Estimated by a model fitted to DFT

estimated HSE06 gives F on O's site next to interstitial O in alpha-quartz SiO2 [P3221] (remark: shallow levels aren't counted) a (1+/0) CTL above the VBM of 1.49 eV. estimated HSE06 gives the gold-zinc pair (Au_C–Zn_C) in 4H-carborundum (remark: shallow levels aren't counted) a (0/1−) CTL above the VBM of 1.41 eV. ML-HSE06 gives the zirconium-hafnium pair (Zr_Hf–Hf_i) in baddeleyite-type hafnium dioxide a binding energy of the complex (isolated defects minus complex) for Zr_Hf^{0} + Hf_i^{0} → (Zr_Hf–Hf_i)^{0} of 0.45 eV. estimated HSE06 gives the fluorine-lanthanum pair (F_O–La_Al) in theta-aluminium oxide a binding energy of the complex (isolated defects minus complex) for Fermi level in the middle of the gap of 0.55 eV. ML-estimated HSE06 gives the beryllium-fluorine pair (Be_i–F_i) in hexagonal gallium(III) nitride a binding energy of the complex (isolated defects minus complex) for Fermi level at the valence band maximum of 0.16 eV. ML-estimated HSE06 predicts that the indium-tantalum pair (In_Ga–Ta_Ga) in ZB gallium(III) arsenide (remark: shallow levels aren't counted) has a (2+/1+) CTL above the VBM of 0.6 eV. ML-predicted HSE06 predicts that the iron-gallium pair (Fe_Zr–Ga_Zr) in monoclinic zirconium oxide [No. 14] has a binding energy of the complex (isolated defects minus complex) for Fe_Zr^{1-} + Ga_Zr^{1-} → (Fe_Zr–Ga_Zr)^{2-} of -0.06 eV.